Surrogate-model predictions.

With ML-r2SCAN meta-GGA, we obtain for Mg14CrAl (Amm2) a phonon-limited resistivity at 300 K of 15.3 μΩ cm. With ML-r2SCAN+rVV10, we obtain for Cu4Hf7S16 (R3m) (at 300 K) an isotopically pure lattice thermal conductivity of 2.99 W/(m K).